O16Be3Te8 [I4/mmm] | ML-r²SCAN+rVV10 | shear modulus: 33.5 GPa
Sc6InGa5NiRh4 [R-3m] | ML-DFT-r2SCAN | shear modulus: 43.9 GPa
Na2BiAsSe4 [P21/m] | ML-DFT-r2SCAN | shear modulus: 18.0 GPa
Zn2InScO5 [R3m] | ML-r²SCAN+U | shear modulus: 55 GPa
LiSnS [P-3m1] | ML-r²SCAN+rVV10 | shear modulus: 16.3 GPa
W3Re2B4C3 [P3m1] | ML-DFT-r2SCAN | shear modulus: 249 GPa
Sn3Ge3C2O8 [P321] | ML-DFT-r2SCAN | shear modulus: 19.8 GPa
Ir4Ge3As2Se3 [P1] | ML-r²SCAN+rVV10 | shear modulus: 100 GPa